A fitted model's guesses (not first-principles results)

When As3Pd2Au4O9 (No. 58) is calculated with ML-r2SCAN meta-GGA, the estimated band gap is 0.1 eV.
We ran ML-r2SCAN meta-GGA on Pr2CuGe2 (No. 12) (remark: 4f levels left out) and found that its estimated band gap is 0.0 eV.
When TaCr2Si6 (No. 21) is calculated with ML-r2SCAN meta-GGA, the estimated band gap is 0.0 eV.
We ran ML-r2SCAN+rVV10 on VMoTe4 (No. 8) and found that its estimated band gap is 0.0 eV.
We ran ML-r2SCAN+rVV10 on CoB26N27 (No. 8) and found that its estimated band gap is 1.0 eV.
We ran ML-r2SCAN meta-GGA on RbAgZrS3 (P21/m) and found that its estimated band gap is 1.1 eV.
We ran ML-r2SCAN meta-GGA on Ga17NiMo3N (No. 123) and found that its estimated band gap is 0.0 eV.
When Zr3Os2Si3 (No. 166) is calculated with ML-r2SCAN meta-GGA, the estimated band gap is 0.0 eV.
We ran ML-r2SCAN meta-GGA on Al4CoIr4 (P-6m2) and found that its estimated band gap is 0.0 eV.
When MnRh2TeO8 (No. 10) is calculated with ML-r2SCAN+U, the estimated band gap is 0.0 eV.
When ScNbFe2SbP (No. 129) is calculated with ML-r2SCAN meta-GGA, the estimated band gap is 0.0 eV.
When C6H18Cl4MnN2 (No. 14) is calculated with ML-r2SCAN+rVV10, the estimated band gap is 3.6 eV.
We ran ML-r2SCAN meta-GGA on La4TiAu3 (P4/mmm) and found that its estimated band gap is 0.0 eV.
When Sr2PdSn6 (No. 64) is calculated with ML-r2SCAN meta-GGA, the estimated band gap is 0.0 eV.
When TaSnF9 (P-1) is calculated with ML-r2SCAN+rVV10, the estimated band gap is 5.9 eV.
When ReWS2O2 (C2/c) is calculated with ML-r2SCAN+rVV10, the estimated band gap is 0.8 eV.